Predictions of a model fitted to DFT for possibly hypothetical materials:

## GeMn4Br8 [R-3m]
ML-r²SCAN+U+rVV10 results
hole mass: 1.8 m_e

## GaAlP<sub>2</sub> (gallium aluminum phosphide) [R3m], Si<sub>Ga</sub>
ML-hybrid DFT (HSE06) results
remark: further charges may be stable
transition level above valence band (0/-1): 2.4 eV